Estimates from a network trained on simulations for real and hypothetical materials.

Q: What does ML-PBEsol give for monoclinic hafnium vanadium carbide Hf₃VC₄ (space group C2/m, No. 12)?
A: The absolute spin polarisation at the Fermi level is 1.9 %.

Q: What does ML-r2SCAN+U give for rhombohedral scandium chromium titanium oxide ScCr₂TiO₆ (space group R3, No. 146)?
A: The estimated change in band gap per unit volumetric strain is 0.48 eV.